Machine-learning estimates, not calculations

With estimated r2SCAN+rVV10, we obtain for Nb (100) [Im-3m] grown on CaP (10-10) [P-62m] (remark: this method failed a lab check: work of separation) a work per unit area to separate the interface into two free surfaces of 2.4 J/m^2.
Calculations on SmRh (100) [Pm-3m] grown on SrWO4 (001) [I4_1/a] with estimated r2SCAN+rVV10 (remark: this method failed a lab check: work of separation) yield a work per unit area to separate the interface into two free surfaces of 1.6 J/m^2.
Calculations on HfRu (110) [Pm-3m] grown on C (110) [Fd-3m] with estimated r2SCAN+rVV10 (remark: this method failed a lab check: work of separation) yield a work per unit area to separate the interface into two free surfaces of 4.9 J/m^2.
With estimated r2SCAN+rVV10, we obtain for Cu3Au (100) [Pm-3m] grown on Nb4AlC3 (0001) [P6_3/mmc] a work per unit area to separate the interface into two free surfaces of 4.3 J/m^2.
Calculations on Ag2MoO4 (110) [Fd-3m] grown on RbNdS2 (10-14) [R-3m] with estimated r2SCAN+rVV10 yield a work per unit area to separate the interface into two free surfaces of 1 J/m^2.
With estimated r2SCAN+rVV10, we obtain for the Na (110)–Ta2O5 (111) interface (remark: this method failed a lab check: a work of adhesion's change between two substrates) a reversible work per unit area to separate the interface into two free surfaces of 1 J/m^2.
Calculations on the Ba (110)–CaTiO3 (001) interface with estimated r2SCAN+rVV10 (remark: this method failed a lab check: a work of adhesion's change between two substrates) yield a reversible work per unit area to separate the interface into two free surfaces of 1.1 J/m^2.
With estimated r2SCAN+rVV10, we obtain for P-6m2 MoP(10-11) on P63/mmc AuSn(10-10) a work per unit area to separate the interface into two free surfaces of 2.1 J/m^2.
Calculations on Cu6Sn5 (001) [C2/c] grown on ZrSi (010) [Cmcm] with estimated r2SCAN+rVV10 yield a work per unit area to separate the interface into two free surfaces of 2.1 J/m^2.
Calculations on Si (100) [Fd-3m] grown on CuBr (110) [F-43m] with estimated r2SCAN+rVV10 yield a work per unit area to separate the interface into two free surfaces of 1.6 J/m^2.
With estimated r2SCAN+rVV10, we obtain for P4/mmm Sr2Nb5O9(001) on Pm-3m TmTl(110) a work per unit area to separate the interface into two free surfaces of 2 J/m^2.
Calculations on Ti (0001) [P6_3/mmc] grown on Ti3SiC2 (0001) [P6_3/mmc] with estimated r2SCAN+rVV10 yield a work per unit area to separate the interface into two free surfaces of 5.5 J/m^2.
With estimated r2SCAN+rVV10, we obtain for RuSb2 (110) [Pnnm] grown on HgCdTe2 (100) [P-4m2] [zincblende (110)] a work per unit area to separate the interface into two free surfaces of 0.5 J/m^2.
With estimated r2SCAN+rVV10, we obtain for Dy (10-10) [P6_3/mmc] grown on WB (001) [I4_1/amd] a work per unit area to separate the interface into two free surfaces of 3.7 J/m^2.
Calculations on TiTc (110) [Pm-3m] grown on Ti2GaC (10-10) [P6_3/mmc] with estimated r2SCAN+rVV10 yield a work per unit area to separate the interface into two free surfaces of 3.2 J/m^2.
Calculations on Ba3SnO (110) [Pm-3m] grown on MnAs (10-10) [P6_3/mmc] with estimated r2SCAN+rVV10 yield a work per unit area to separate the interface into two free surfaces of 1 J/m^2.
Calculations on P42/mnm RuO2(110) on Pnnm CaCl2(100) with estimated r2SCAN+rVV10 (remark: this method failed a lab check: work of separation) yield a work per unit area to separate the interface into two free surfaces of 1.1 J/m^2.
Calculations on BAs (111)A [F-43m] grown on Ba2NF (0001) [R-3m] with estimated r2SCAN+rVV10 yield a work per unit area to separate the interface into two free surfaces of 0.8 J/m^2.
With estimated r2SCAN+rVV10, we obtain for Fm-3m Ag(100) on P63/mmc NiSb(0001) a work per unit area to separate the interface into two free surfaces of 2.4 J/m^2.
With estimated r2SCAN+rVV10, we obtain for Pm-3m SrTl(110) on Im-3m Ta(110) a work per unit area to separate the interface into two free surfaces of 2.2 J/m^2.
With estimated r2SCAN+rVV10, we obtain for Ir2Si (010) [Pnma] grown on SrMnO3 (110) [Pm-3m] (remark: this method failed a lab check: work of separation) a work per unit area to separate the interface into two free surfaces of 2.2 J/m^2.
With estimated r2SCAN+rVV10, we obtain for Zn (0001) [P6_3/mmc] grown on CuMnAs (001) [P4/nmm] a work per unit area to separate the interface into two free surfaces of 2.5 J/m^2.
With estimated r2SCAN+rVV10, we obtain for Os (0001) [P6_3/mmc] grown on RhTe (10-11) [P6_3/mmc] a work per unit area to separate the interface into two free surfaces of 3 J/m^2.
Calculations on NbGa3 (001) [I4/mmm] grown on MgO2H2 (0001) [P-3m1] with estimated r2SCAN+rVV10 (remark: this method failed a lab check: work of separation) yield a work per unit area to separate the interface into two free surfaces of 0.3 J/m^2.
With estimated r2SCAN+rVV10, we obtain for NbC (100) [Fm-3m] grown on Nb4O5 (100) [P4_2/nmc] a work per unit area to separate the interface into two free surfaces of 3.6 J/m^2.
With estimated r2SCAN+rVV10, we obtain for NiSi (011) [Pnma] grown on PdSi (111) [Pnma] a work per unit area to separate the interface into two free surfaces of 2.4 J/m^2.
Calculations on Ru (10-10) [P6_3/mmc] grown on LiPb (11-20) [R-3m] with estimated r2SCAN+rVV10 yield a work per unit area to separate the interface into two free surfaces of 2.7 J/m^2.
Calculations on YGe (001) [Cmcm] grown on GaGeTe (0001) [R-3m] with estimated r2SCAN+rVV10 (remark: this method failed a lab check: work of separation) yield a work per unit area to separate the interface into two free surfaces of 0.6 J/m^2.
Calculations on Hf2S (0001) [P6_3/mmc] grown on Ti3Al (0001) [P6_3/mmc] with estimated r2SCAN+rVV10 yield a work per unit area to separate the interface into two free surfaces of 4 J/m^2.
Calculations on Ti3AlC (100) [Pm-3m] grown on Zr5Al3C (10-10) [P6_3/mcm] with estimated r2SCAN+rVV10 yield a work per unit area to separate the interface into two free surfaces of 3.2 J/m^2.
Calculations on Cs2P3 (001) [Fmmm] grown on SrCaSn (100) [Pnma] with estimated r2SCAN+rVV10 yield a work per unit area to separate the interface into two free surfaces of 0.5 J/m^2.
Calculations on Rh (111) [Fm-3m] grown on BiOF (001) [P4/nmm] with estimated r2SCAN+rVV10 (remark: this method failed a lab check: work of separation) yield a work per unit area to separate the interface into two free surfaces of 0.8 J/m^2.